* R-3 ZnPtF6(01-12) on I-42d ZnGeAs2(110), fit 2: ML-r2SCAN+rVV10 with HSE06 band edges conduction-band edge of ZnPtF<sub>6</sub> above that of ZnGeAs<sub>2</sub> 0.04 eV